Estimates, from a fitted model

ML-estimated volume per atom [Å³ per atom]:
Lu6AsGe2: 23.6
AlGe2Yb: 19.84
Ba2Gd2S5: 27.4
Ca2Mg3As4H2O16: 11.62
Al2Cu2F16Sr3: 12.94
AgGeY: 20.4
AlCoNa7O10W2: 12.46
CaGaGe2HoSe7: 25.0
Ba3KO6W: 17.47
BC4Cs2F4H6Li: 13.86
Cs0.9Rb0.1CuFeF6 (Fd-3m): 15.68
Br4CdRb2: 36.6
Tm2MnFeO6: 11.39
O4Sr2Zr: 15.08
CdCs2O6S2: 18.30
LiBi(PSe3)2 (P-1): 24.7
Br2H5N: 13.89
Co3Ga10Yb2: 16.07
SrMgSb: 30.1
Ba0.94Ca0.06P: 32.2
Co6GeMg3O20Sn6: 12.07
LiMgPS4: 20.5
NbPt2Si2: 14.75
K3CuN5O10: 14.87
Na1.75Rb0.25CrFeF7: 13.11
Br3CeCl4Pb: 31.8
C2CrK2O6: 13.01
Sn0.83V0.155Se0.4S1.6: 23.4
Ge3O6Sm2 (P-62m): 15.21
Ag4CdI9Yb: 36.0
In6Si7Sr: 23.5
Fe2Na6O13Os2S: 12.18